Calculated results with some random noise added

m-HfO2, La_Hf-Li_i complex; approximate HSE06 (remark: the host may rearrange around La_Hf(+2)); binding energy at E_F = the host's own trapped hole's level: 0.23 eV